Estimates for ideal, clean interfaces

Formula	Theory	Work of interfacial separation [J m⁻²]
Im-3m W(100) on Fm-3m Pd(100)	surrogate r2SCAN+rVV10	5.36